These calculated values have been blurred a little, so none is exact.

For a system consisting of Au migration by the interstitial mechanism in TiO2 (I41/amd, anatase, charge +1), the approximate DFT-r2SCAN Em (3D) is about 0.94 eV.
In approximate DFT-r2SCAN, the E_seg (from bulk Si) associated with aluminum occupying Ge or Si lattice sites at the interface of Si0.5Ge0.5 on (111)-oriented silicon (areal density 0.65 × 10¹⁴ cm⁻²) (remark: the alloy is an ordered stand-in) is about -0.32 eV.
The ΔEv (In0.4375Al0.5625P relative to Al0.125Ga0.875As) obtained with approximate HSE06 + SOC for the junction between In0.4375Al0.5625P and Al0.125Ga0.875As on a (001) GaAs substrate is about -0.68 eV.
According to approximate DFT-r2SCAN, the energy of the highest-lying transition state in which the impurity atom moves for diffusion of B-site In via B vacancies in zinc-blende boron arsenide (charge state -3) (remark: The r2SCAN search in 216 sites also met a path whose top is at only about 3.4 eV) equals 1.22 eV.
Method: approximate DFT-r2SCAN; property: Em (3D); structure: diffusion of Cd-site Mg via Cd vacancies in zinc-blende cadmium telluride (charge state -2); value: about 0.47 eV.
The short answer is that the approximate r²SCAN (VASP, on a learned potential's structure, cutoff ev: 450, mesh ang: 45) segregation energy per defect for the Cu Σ9(114) GB with S segregated to the spacious substitutional site is -0.67 eV.
The approximate HSE06 (Ansatz, unrelaxed) segregation energy E_seg from the bulk for the As-doped a-Ti0.50(Si,Ge)0.50/Si0.5Ge0.5 contact (sample 2, dopant on Ge site 3 in plane 4, with 1 Ge and 3 Si neighbors) is about -0.27 eV.
Approximate DFT-r2SCAN puts the (+2/0) CTL above the VBM for an oxygen divacancy (V_O–V_O) in α-quartz germania (remark: v_O–v_O(+2) may not be converged) at about 1.9 eV.
With the approximate r²SCAN+rVV10 with HSE06 band edges functional, the Schottky barrier height for holes for the tetragonal La2BiO2(101)/tetragonal LaOF(101) contact (remark: this method failed a lab check: a barrier's change between two metals on one substrate) works out to about 4.93 eV.
Based on approximate r²SCAN (Ansatz, on a learned potential's structure, grain ang: 18, mesh ang: 48, relaxed ang: 10), the segregation energy per defect for a Σ11(113) grain boundary in Rh with P in hole 1 is estimated at about -1.05 eV.
For the Sc–Ti complex (Sc_Hf–Ti_Hf) in hafnia (HfO2) (Pca2_1, no. 29), approximate DFT-r2SCAN gives the (-1/-2) CTL above the VBM as about 3.1 eV.
The short answer is that the approximate PBE0 pair binding energy for Sr_La[-1] + Sr_La[-1] → (Sr_La–Sr_La)[-2] (> 0 is attractive) for the Sr–Sr complex (Sr_La–Sr_La) in rhombohedral LAO is about -0.5 eV.
Applied to a Σ17(530) grain boundary in Cu with substitutional S at the tight site, approximate DFT-r2SCAN gives the segregation energy per defect as about -1.38 eV.
We report the approximate r²SCAN+rVV10 with HSE06 band edges Schottky barrier height for holes for the cubic Co(111)/rhombohedral Bi2Te2Se(0001) contact (remark: this method failed a lab check: a barrier's change between two metals on one substrate) as 1.2 eV.
The entry for Se in place of Ge or Si at the interface of Si0.5Ge0.5 on Si(001) (0.84×10¹⁴ per cm²) (remark: the alloy is an ordered stand-in) records the approximate DFT-r2SCAN energy of segregation to the interface from within Si0.5Ge0.5 as about -0.1 eV.
Next is a bilayer with MoSeTe on top of WSSe, where approximate r²SCAN+rVV10 with HSE06 band edges puts the ΔEc (MoSeTe relative to WSSe) at about 0.4 eV.
Note that the approximate DFT-HSE06 (-1/-2) CTL above the VBM for the C–Zn complex (C_O–Zn_Al) in α-aluminum oxide (remark: C_O–Zn_Al(-2) is lower with its parts further apart) is 4.9 eV.
In approximate DFT-r2SCAN, the E_seg (from bulk Si) associated with antimony occupying Ge or Si lattice sites at the interface of Si0.75Ge0.25 on (001)-oriented silicon (areal density 0.84 × 10¹⁴ cm⁻²) (remark: the alloy is an ordered stand-in) is -0.1 eV.
